Estimated by a model fitted to DFT

Compound	Method	Ideal work of separation (W_sep) [J/m2]
I4/mcm KN3(112) on P63mc BeO(10-10)	ML-estimated r²SCAN+rVV10	0.67
Pm-3m NbO(100) on P4/mmm FeNi(101)	ML-estimated r²SCAN+rVV10	3.93
P-3m1 MgI2(0001) grown on P-31m PbSb2O6(10-11)	ML-estimated r²SCAN+rVV10	0.25
Ia-3 La2O3(110) grown on R-3 CaSnO3(10-14)	ML-estimated r²SCAN+rVV10	1.42